formula  symmetry  theory  ρ × λ (worst axis) [×10⁻¹⁶ Ω m²]
CuAu4As  Cmmm  ML-r²SCAN  13
VFe2Zn  P4/mmm, No. 123  ML-r²SCAN  26
Mg8NiSr2  I4/mmm, No. 139  ML-r²SCAN  23
Ba3Zn3Ge2  Cmcm, No. 63  ML-r²SCAN  93
Mg2Pd5In  I4mm, No. 107  ML-r²SCAN  18
Zr2NiAl  Amm2, No. 38  ML-r²SCAN  21
BaMnSi2  Cmcm  ML-r²SCAN  98
Ba2LaC10O3  Pmm2  ML-r²SCAN  302